Surrogate-model predictions

With ML-estimated HSE06, we obtain for a Sr atom occupying a Zr site paired with a vacant Zr site in monoclinic ZrO2 a binding energy (positive if they attract) (Sr_Zr(-2) + v_Zr(-2) → Sr_Zr–v_Zr(-4)) of 0.74 eV.